Surrogate-model predictions

compound, method, remark, work of separation [J/m²]
cubic Laves phase ZrW2(100)/triclinic HfZrO4(001) [baddeleyite (001)], ML-r2SCAN+rVV10, this method failed a lab check: work of separation, 2.85
Pu2C3-type Y2C3(100)/tetragonal BaNb7O9(001), ML-r2SCAN+rVV10, -, 1.7
bcc Mo(110)/cubic Li2Te(111), ML-r2SCAN+rVV10, this method failed a lab check: work of separation, 0.98
tetragonal Co2B(101)/face-centered cubic Ag(100), ML-r2SCAN+rVV10, -, 2.64
orthorhombic CaAg(001)/tetragonal Y2BiO2(001), ML-r2SCAN+rVV10, -, 1.8
hexagonal Zr(10-11)/monoclinic SrBi2O4(100), ML-r2SCAN+rVV10, this method failed a lab check: work of separation, 2.49
trigonal CaZn2As2(0001)/orthorhombic CaSO4(001), ML-r2SCAN+rVV10, -, 0.36
trigonal Sb2Te(0001)/tetragonal TlInTe2(100), ML-r2SCAN+rVV10, this method failed a lab check: work of separation, 0.27
rhombohedral LaCuO3(01-12)/hexagonal NiSb(10-11), ML-r2SCAN+rVV10, -, 2.59
Fm-3m Pd(110) on Pm-3m SrMg(100), ML-r2SCAN+rVV10, -, 3.85
Y-terminated aluminium diboride-structured YB2(0001)/Ce(001) interface, ML-r2SCAN+rVV10, "this method has passed no lab check, and failed one on pairs that react", 1.76
orthorhombic V3B4(001)/orthorhombic SrSn(001), ML-r2SCAN+rVV10, -, 2.06
tetragonal AgAuF4(110)/cubic ZnS(110), ML-r2SCAN+rVV10, -, 0.61
orthorhombic Ti9Se2(010)/orthorhombic TiSi(210), ML-r2SCAN+rVV10, -, 2.33
C49 ZrSi2(010)/cubic NaCl(100), ML-r2SCAN+rVV10, this method failed a lab check: work of separation, 0.57
cubic SrF2(110)/cubic Cu3NbSe4(110), ML-r2SCAN+rVV10, -, 0.52
I4/mmm In(001) on P63mc ZnO(0001)B, ML-r2SCAN+rVV10, this method failed a lab check: work of separation, 1.54
Fe2P-structured Pd2Si(10−11)/Rh(001) interface, ML-r2SCAN+rVV10, "this method has passed no lab check, and failed one on pairs that react", 3.8
tetragonal HfH2(112)/orthorhombic BaBr2(001), ML-r2SCAN+rVV10, this method failed a lab check: work of separation, 0.65
Fd-3m ZrW2(100) on Pm-3m LiTl(100), ML-r2SCAN+rVV10, -, 2.73
Pm-3m Ni3Ge(100) on Im-3m Nb(110), ML-r2SCAN+rVV10, -, 5.13
hexagonal Sm(0001)/orthorhombic KO(111), ML-r2SCAN+rVV10, this method failed a lab check: work of separation, 0.42
Ti-terminated orthorhombic perovskite-structured CaTiO3(010)/Ti(0001) interface, ML-r2SCAN+rVV10, this method failed a lab check: a work of adhesion's change between two substrates, 3.13
Pm-3m YAg(100) on Pna21 MgSiN2(010), ML-r2SCAN+rVV10, this method failed a lab check: work of separation, 2.84